Calculated results with some random noise added

crystal	space group	system	functional	remark	result
zinc-blende GaAs	-	nearest-neighbour pair of the As vacancy and one Si atom in place of a host As atom	approximate HSE06	v_As can rearrange into a lower defect	binding energy (positive if they attract) (between neutral defects) 1.24 eV
zincite (ZnO)	-	H_i-H_i pair	approximate HSE06	-	binding energy in the neutral charge state -0.02 eV
bixbyite In2O3	Ia-3	nearest-neighbor pair of a Ga_In substitution and F on the O site	approximate HSE06	-	binding energy of the neutral pair 0.09 eV
4H-SiC	P63mc	interstitial N atom and a single As atom replacing Si side by side	approximate HSE06	N_i can rearrange into a lower defect	stabilization energy of the pair in As_Si(+1) + N_i(+1) → As_Si–N_i(+2) -0.71 eV
monoclinic ZrO2	P21/c	Ca substituting for Zr in the first coordination shell of substitutional Ge on the Zr site	approximate HSE06	-	complex binding energy with E_F at mid-gap 0.23 eV
diamond cubic Si	Fd-3m	1NN complex of the Sn_Si substitutional defect with C at an interstitial site	approximate HSE06	-	binding energy with pair and constituents neutral 0.14 eV
α-quartz SiO2	-	magnesium substituting for silicon beside an As_Si substitution	approximate HSE06	As_Si–Mg_Si(-3) has rearranged away from the named sites; the host may rearrange around As_Si–Mg_Si(-3); As_Si–Mg_Si(-3) may not be converged	binding energy (positive if they attract) (As_Si(-1) + Mg_Si(-2) → As_Si–Mg_Si(-3)) -0.92 eV
monoclinic HfO2	P21/c	Si replacing a Hf atom next to an extra, interstitial Cu atom	approximate HSE06	-	binding energy for Si_Hf(+1) + Cu_i(+2) → Si_Hf–Cu_i(+3) 1.33 eV
w-AlN	-	nearest-neighbour configuration of Mg substituting for Al and Li on the Al sublattice	approximate HSE06	-	fixed-charge binding energy for Li_Al(0) + Mg_Al(0) → Li_Al–Mg_Al(0) 0.24 eV
Hf0.5Zr0.5O2 in hafnia's polar orthorhombic form, with Hf and Zr in alternate (001) planes	-	nearest-neighbor pair of a tantalum atom occupying a hafnium site and lanthanum on the zirconium site	approximate HSE06	-	complex binding energy for total charge +1 0.05 eV
diamond-cubic Ge	-	nearest-neighbor pair of an extra, interstitial F atom and substitutional P on the Ge sublattice	approximate HSE06	-	charge-neutral pair binding energy 1.56 eV
molybdenite (MoS2)	P63/mmc	O replacing a S atom next to Re at a Mo site	approximate HSE06	the donor level of Re_Mo is probably too deep	fixed-charge binding energy for O_S(0) + Re_Mo(+1) → O_S–Re_Mo(+1) -0.09 eV
zinc-blende GaP	F-43m	Si on Ga's site next to a vacancy of Ga	approximate HSE06	Si_Ga–v_Ga can rearrange into a lower defect; v_Ga can rearrange into a lower defect	pair binding energy at total charge +1 -0.01 eV
rock-salt MgO	-	Al on the Mg site next to a B atom occupying a Mg site	approximate HSE06	Al_Mg–B_Mg can rearrange into a lower defect	binding energy (positive if they attract) (Al_Mg(+1) + B_Mg(0) → Al_Mg–B_Mg(+1)) 0.36 eV
hexagonal BN	-	aluminum replacing a boron atom next to an oxygen atom occupying a nitrogen site	approximate HSE06	-	binding energy (positive if they attract) (Al_B(-1) + O_N(0) → Al_B–O_N(-1)) 3.12 eV
HfSiO4	I41/amd	nearest-neighbour pair of the Si-on-Hf substitution and N on the O sublattice	approximate HSE06	-	neutral complex dissociation energy 0.67 eV